Read every value below as a machine-learned estimate of what the stated method would give, not as a calculation or measurement. Some random noise has been added.

For a monovacancy with three Ga and one Bi substituted in its first shell in diamond cubic silicon (Fd$\bar{3}$m), ML-estimated HSE gives the total neutral-cluster binding energy as about 6.41 eV.
The ML-estimated HSE number for the binding energy (positive if they attract) (between neutral defects) of a Mn_Si-Y_Si pair in Si is about 2.12 eV.
The ML-estimated HSE value of the binding energy Eb for neutral pair from neutral constituents (isolated defects minus complex) for an In–H defect pair (In_Ge–H_i) in diamond-cubic Ge is 1.3 eV.
According to ML-estimated HSE, the interstitial binding energy (relative to the existing neutral cluster and a distant neutral interstitial, positive if bound) for a single hafnium interstitial attached to the C4V cluster in diamond-cubic germanium (Fd-3m, #227) equals 6.23 eV.
Q: What is the ML-estimated HSE binding energy (positive if they attract) (between neutral defects) for a Na–Cu defect pair (Na_{i}–Cu_{Si}) in Si? A: about 1.46 eV.
Modelling the N–Ru complex (N$_\text{Ge}$–Ru$_\text{i}$) in zincblende Si$_{0.5}$Ge$_{0.5}$ (ordered alloy) with ML-estimated HSE, one finds that the binding energy (positive if they attract) (between neutral defects) is 2.2 eV.
